A fitted model's guesses for known or invented materials (not calculations).

[ML-r²SCAN] ordered LiSn0.5Si0.5S2 (Cm, No. 8), at 300 kelvin: lattice thermal conductivity κ_pure of isotopically pure material = 1.32 W/m-K
[ML-r²SCAN] MnTi3V8O28 (R-3, No. 148), at 300 kelvin: lattice thermal conductivity κ_pure of isotopically pure material = 1.89 W/m-K
[ML-r²SCAN+U] YSc2CuO6 (C2/m), at 300 K: lattice thermal conductivity κ_pure of isotopically pure material = 8.3 W/m-K
[ML-r²SCAN+rVV10] ordered ScAgTe1.75S0.25 (P3m1, No. 156), at 300 kelvin: lattice thermal conductivity κ_pure of isotopically pure material = 0.69 W/m-K